# Output of a DFT surrogate for possibly hypothetical materials

| formula | method | remark | electron barrier from the first layer into the second [eV] |
|---|---|---|---|
| Al0.6875Ga0.3125As0.5625P0.4375–GaP heterointerface grown on GaAs(001) | ML-HSE06 + spin-orbit coupling | this method failed a lab check | -0.04 |